Neural-network predictions for possibly hypothetical materials (not simulated directly).

Compound, Symmetry, Theory, Transport spin polarization Pt [%]
monoclinic Ni₂Au, P2/c, ML-r²SCAN, 59
Fe9Sn, C2/m, ML-r²SCAN, 73
monoclinic CaY₂Zn₁₁Fe₁₇Ni, C2/m, ML-r²SCAN, 69
monoclinic Ca₂NiP₂, C2/m, ML-r²SCAN, 7
orthorhombic HfCu₆Ga₆, Immm, ML-r²SCAN, 4
monoclinic Pd₈Pt₂Ir, C2/m, ML-r²SCAN, 5
tetragonal TiCuAu, I4mm, ML-r²SCAN, -10
monoclinic Mg₂In₆Ni₅Ir₇, Pm, ML-r²SCAN, 26
TiNiFeRu, P4mm, ML-r²SCAN, 10
tetragonal Mg₃Al₃NiRh₇, P4/mmm, ML-r²SCAN, 21
trigonal MoRhAsO₆, P3̄1c, ML-r2SCAN+U, 100
orthorhombic NiCoTiS₄, Cmce, ML-r²SCAN, 15